Neural-network predictions for possibly hypothetical materials (not calculations).

silicon aluminum strontium oxynitride glass (Si$_{0.46}$Al$_{0.31}$Sr$_{0.23}$O$_{1.429}$N$_{0.124}$) | an ML model of a learned potential | density ρ: 3.06 g/cm³
Ge$_{0.37}$S$_{0.36}$In$_{0.16}$Te$_{0.11}$ glass | an ML model of a learned potential | density ρ: 4.49 g/cm³
Se$_{0.5}$Ge$_{0.32}$Ga$_{0.18}$ glass | an ML model of a learned potential | density ρ: 4.71 g/cm³
silicon yttrium oxynitride glass (Si$_{0.86}$Y$_{0.14}$O$_{1.089}$N$_{0.561}$) | an ML model of a learned potential | density ρ: 2.98 g/cm³
amorphous Si82Sc9La9 oxynitride with 9% N | an ML model of a learned potential | density ρ: 2.80 g/cm³
germanium-antimony glass (25 at.% Ge and 75 at.% Sb) | an ML model of a learned potential | density ρ: 5.60 g/cm³
amorphous Al64Ta25Se11 oxide | an ML model of a learned potential | density ρ: 4.53 g/cm³
As$_{0.42}$Te$_{0.36}$S$_{0.22}$ glass | an ML model of a learned potential | density ρ: 4.60 g/cm³
Se$_{0.41}$Te$_{0.4}$Si$_{0.13}$Ge$_{0.06}$ glass | an ML model of a learned potential | density ρ: 4.38 g/cm³
S$_{0.6}$Ge$_{0.19}$Se$_{0.17}$As$_{0.04}$ glass | an ML model of a learned potential | density ρ: 2.70 g/cm³
Se$_{0.45}$P$_{0.4}$Sb$_{0.15}$ glass | an ML model of a learned potential | density ρ: 4.22 g/cm³
amorphous Si47Al24Y19Ta10 oxide | an ML model of a learned potential | density ρ: 3.52 g/cm³
Sc$_{0.4}$Si$_{0.34}$Y$_{0.16}$Al$_{0.1}$O$_{1.67}$ glass | an ML model of a learned potential | density ρ: 3.47 g/cm³
scandium silicon lanthanum oxynitride glass (Sc$_{0.51}$Si$_{0.34}$La$_{0.15}$O$_{1.194}$N$_{0.317}$) | an ML model of a learned potential | density ρ: 3.98 g/cm³
amorphous Si79Sc17Ti4 oxide | an ML model of a learned potential | density ρ: 2.36 g/cm³
Si$_{0.43}$Sc$_{0.42}$Ta$_{0.15}$O$_{1.86}$ glass | an ML model of a learned potential | density ρ: 3.76 g/cm³
S$_{0.76}$Si$_{0.16}$Te$_{0.08}$ glass | an ML model of a learned potential | density ρ: 2.17 g/cm³
Sc$_{0.59}$Si$_{0.17}$La$_{0.17}$Y$_{0.07}$O$_{1.58}$ glass | an ML model of a learned potential | density ρ: 4.28 g/cm³
Te$_{0.69}$Si$_{0.23}$Se$_{0.08}$ glass | an ML model of a learned potential | density ρ: 4.54 g/cm³
amorphous As61S39 | an ML model of a learned potential | density ρ: 3.50 g/cm³
Ge$_{0.51}$As$_{0.49}$ glass | an ML model of a learned potential | density ρ: 4.85 g/cm³
Se$_{0.58}$Ge$_{0.29}$Si$_{0.13}$ glass | an ML model of a learned potential | density ρ: 4.05 g/cm³
amorphous As30Si23Se47 | an ML model of a learned potential | density ρ: 3.51 g/cm³
Si$_{0.58}$Al$_{0.34}$Ba$_{0.08}$O$_{1.75}$ glass | an ML model of a learned potential | density ρ: 2.63 g/cm³
Si$_{0.69}$Al$_{0.26}$Y$_{0.05}$O$_{1.85}$ glass | an ML model of a learned potential | density ρ: 2.44 g/cm³
Si$_{0.61}$La$_{0.3}$Y$_{0.09}$O$_{1.8}$ glass | an ML model of a learned potential | density ρ: 3.87 g/cm³
Y$_{0.53}$La$_{0.3}$Si$_{0.17}$O$_{1.58}$ glass | an ML model of a learned potential | density ρ: 5.10 g/cm³
S$_{0.49}$Te$_{0.39}$Ge$_{0.06}$Si$_{0.06}$ glass | an ML model of a learned potential | density ρ: 3.81 g/cm³
Se$_{0.4}$Si$_{0.31}$Te$_{0.23}$Ge$_{0.06}$ glass | an ML model of a learned potential | density ρ: 3.58 g/cm³
amorphous Si89Sr11 oxide | an ML model of a learned potential | density ρ: 2.45 g/cm³
amorphous Si71Sc29 oxynitride with 37% N | an ML model of a learned potential | density ρ: 2.95 g/cm³
amorphous Si56Mg32V12 oxynitride with 25% N | an ML model of a learned potential | density ρ: 2.84 g/cm³